crystal; symmetry; functional; remark; estimated direct band gap [eV]
Rb2NpPuTe4; Ama2; ML-HSE06; -; 1.5
DyNbO2(SeO3)2; Cmce; ML-HSE06; 4f levels left out; 3.9
monoclinic Mg2TeON2; C2/c; ML-r²SCAN+rVV10; -; 2.0
monoclinic LiThMnAgCl8; P2/m; ML-r²SCAN+U+rVV10; -; 3.3
tetragonal Ag6Se2S; P42/mnm; ML-r2SCAN; -; 0.5
triclinic C11H6Br2FN; P-1; ML-HSE06; -; 3.9
Ag2SnF6; P21/c; ML-HSE06; -; 3.6
CsSc3Sb2Te5Se6; R-3m; ML-HSE06; -; 1.0